- junction between Si$_{0.90625}$Sn$_{0.09375}$ and Al$_{0.8125}$Ga$_{0.1875}$As$_{0.5}$P$_{0.5}$ grown on GaAs(110): ML-HSE06 + SOC (remark: this method failed a lab check) CBO (second layer − the first layer) 0.32 eV
- largely disordered Zr$_3$Ca gate electrode on HfO$_2$, with 4.5 O/nm² at the interface: ML-r²SCAN (remark: a learned potential made the glass) unrelaxed W$_{sep}$ 3.67 J/m2
- C$_8$H$_{20}$F$_2$O$_{10}$ (space group P2$_1$/c, #14): ML-r2SCAN+rVV10 hole eff. mass 16.3 m_0
- rubidium thallium tantalum oxide Rb$_2$TlTaO$_4$ (space group Imm2, #44): ML-r2SCAN+rVV10 predicted E$_{gap}$ 4.00 eV
- bismuth indium sulfide Bi$_4$In$_2$S$_9$ (space group P-3c1, #165), Sn atom occupying a Bi lattice site (Sn$_\text{Bi}$), in the growth environment that most promotes this defect: ML-r2SCAN+rVV10 with HSE06 band edges (remark: further charges may be stable) defect formation energy at mid-gap 0.16 eV
- cesium gadolinium manganese oxide CsGdMnO$_3$ (space group Cmcm, #63), (010) facet: ML-r2SCAN+U surface energy per unit area 0.25 J/m2
- La9Zn3Ga4N2 (space group Cmmm): ML-r²SCAN B$_0$ 59 GPa
- barium calcium germanide BaCa$_2$Ge$_2$ (space group Fd-3m, #227): ML-r²SCAN formation energy per atom -0.61 eV/atom
- SrV2O4 (space group R3m): ML-HSE predicted E$_{gap}$ 2.51 eV
- ordered K$_3$Ta$_{0.5}$Nb$_{0.5}$Te$_2$S$_2$ (space group P-1, #2), (112) facet: ML-r2SCAN+rVV10 E$_{vac}$ − E$_{VBM}$ 4.25 eV
- C13H15BrF4N2 (space group Cc): ML-r2SCAN+rVV10 predicted E$_{gap}$ 3.92 eV
- titanium iridium bismuth arsenide Ti$_2$Ir$_2$BiAs (space group Pm, #6), Sn atom occupying an As lattice site (Sn$_\text{As}$), in the growth environment that most promotes this defect: ML-r2SCAN with HSE06 band edges (remark: further charges may be stable) defect formation energy at mid-gap -0.47 eV
- amorphous SiO$_2$-Sc$_2$O$_3$-Ta$_2$O$_5$-Al$_2$O$_3$ (molar ratio 51.9:21.5:14.1:12.6): ML-r²SCAN (remark: a learned potential made the glass) predicted gap with tail states 4.04 eV
- Rb5Mg2CdGeCl13 (space group Pnnm): ML-r2SCAN+rVV10 hole eff. mass 2.59 m_0
- K6CaMgNi10F30 (space group R-3m): ML-r2SCAN+U+rVV10 formation energy per atom -2.72 eV/atom
- Eu2Pa2O7 (space group Fd-3m): ML-r²SCAN plasma energy 0.39 eV
- junction between β-Al$_{0.25}$In$_{0.5}$Ga$_{1.25}$O$_3$ and β-Al$_{1.25}$Ga$_{0.75}$O$_3$ grown on β-Ga$_2$O$_3$(010): an ML model of a dielectric-dependent hybrid + SOC (remark: this method failed a lab check) VBO (first layer − the second layer) 0.21 eV
- Tm2S3 (space group Ia-3), (111) surface: ML-r²SCAN surface energy per unit area 0.66 J/m2
- calcium titanium nitride Ca$_4$TiN$_4$ (space group P-1, #2), Ta atom occupying a Ti lattice site (Ta$_\text{Ti}$): ML-r2SCAN with HSE06 band edges (remark: further charges may be stable) ε(0/+1) − E$_v$ 2.39 eV
- La$_3$MnZn$_2$Ni$_3$ intermetallic (space group Cm, #8): ML-r²SCAN predicted E$_{gap}$ 0.00 eV
- bilayer ScAgP$_2$Se$_6$: ML-r2SCAN+rVV10 (remark: this method failed a lab check) work of adhesion 0.253 J/m2
- lanthanum tungsten fluoride LaWF$_5$ (space group Amm2, #38): ML-r²SCAN formation energy per atom -3.33 eV/atom
- junction between LaAlO$_3$ and Ba$_{0.5}$Sr$_{0.5}$HfO$_3$ grown on Sr$_{0.5}$Pb$_{0.5}$SnO$_3$(001): an ML model of a dielectric-dependent hybrid + SOC (remark: this method failed a lab check) CBO (second layer − the first layer) 0.35 eV
- Zn6InBi (space group P-6m2), (0001) surface: ML-r²SCAN surface energy per unit area 0.31 J/m2
- monolayer SnS$_2$ supported on AuAl$_2$(111): ML-r2SCAN+rVV10 unrelaxed work of adhesion 3.06 J/m2
- C$_{13}$H$_{10}$Br$_2$FNO (space group P-1, #2): ML-r2SCAN+rVV10 formation energy per atom -0.13 eV/atom
- francium potassium lithium arsenide Fr$_6$K$_4$Li$_5$As$_5$ (space group C2/m, #12), As vacancy diffusion, path: the easiest: ML-HSE06 on a learned potential's paths migration barrier 1.32 eV
- junction between SrSn$_{0.5}$Ti$_{0.5}$O$_3$ and SrTiO$_3$ grown on BaSn$_{0.5}$Ge$_{0.5}$O$_3$(001): an ML model of a dielectric-dependent hybrid + SOC (remark: this method failed a lab check) CBO (second layer − the first layer) -1.14 eV
- Sn$_2$Hf$_4$BN (space group I4mm, #107): ML-r2SCAN, quasi-harmonic to first order mean linear thermal expansion coefficient at 300 K from r2SCAN 8.2 ppm/K
- praseodymium yttrium telluride PrY$_3$Te$_6$ (space group P2$_1$/m, #11): ML-r2SCAN+rVV10 average LTC at 300 K excluding isotope scattering, from r2SCAN Boltzmann transport calculations 1.94 W/(m·K)
- zirconium oxide Zr$_2$O (space group P-3m1, #164): ML-HSE predicted E$_{gap}$ 0.00 eV
- LiICO$_3$ (space group Ibca, #73), (010) facet: ML-r²SCAN surface energy per unit area 0.15 J/m2